Predictions of a model fitted to DFT for real and hypothetical materials.

With ML-r2SCAN meta-GGA, we obtain for Ag7AsSe6 in P213 a r2SCAN gap without the coupling of 0.54 eV.